Learned estimates of DFT results for possibly hypothetical materials (not calculations).

formula; space group; method; result
Fm-3m Ag(111) on Pnma GeSe(001); -; ML-r2SCAN+rVV10; potential step due to the interface dipole 0.24 eV
MgDyLiS₂O₉; #11; ML-r2SCAN+rVV10; vibrational Helmholtz free energy at 298 K 68 meV per atom
CaPtF₆(11-20) with a BaMg₂As₂(10-11) overlayer; -; ML-r2SCAN+rVV10; potential step due to the interface dipole -2.08 eV
Mn₂Se₂S; #166; ML-r2SCAN+rVV10; Debye temperature from the first moment of the phonon density of states 311 K
francium zirconium tungsten oxide (Fr₂ZrW₃O₁₂); #166; ML-r²SCAN; energy difference between the first and second conduction bands 0.03 eV
BaIr4In6; I-42m; ML-r²SCAN; bulk modulus of elasticity 107 GPa
Pt₃Sn(111) on KBr(001); -; ML-r2SCAN+rVV10; equilibrium interface separation deq 3.00 angstrom
Sr₂TiO₄(001)/TiO₂(110) [P4₂/mnm] heterojunction; -; ML-r2SCAN+rVV10 with HSE06 band edges; CBM of Sr₂TiO₄ relative to TiO₂ 1.97 eV